{"formula": "a-HfSiO4 with a Zr3Be metal gate", "xc": "ML-DFT (r2SCAN)", "remark": "a learned potential made the glass", "W_sep (unrelaxed) [J m-2]": 2.86}
{"formula": "a-HfSiO4 with a CrFe metal gate", "xc": "ML-DFT (r2SCAN)", "remark": "a learned potential made the glass", "W_sep (unrelaxed) [J m-2]": 1.73}
{"formula": "a-HfSiO4 with a largely disordered Pb metal gate, with 2 interfacial O atoms per nm²", "xc": "ML-DFT (r2SCAN)", "remark": "a learned potential made the glass", "W_sep (unrelaxed) [J m-2]": 1.25}
{"formula": "a-ZrO2 with a crystalline Ru3Al metal gate", "xc": "ML-DFT (r2SCAN)", "remark": "a learned potential made the glass", "W_sep (unrelaxed) [J m-2]": 1.95}